Surrogate-model predictions

Task: estimate the ML-DFT-HSE06 result for the O<sub>i</sub>-B<sub>Hf</sub> complex in monoclinic HfO<sub>2</sub>.
Answer: association energy (neutral pair from neutral constituents, positive = bound) 1.45 eV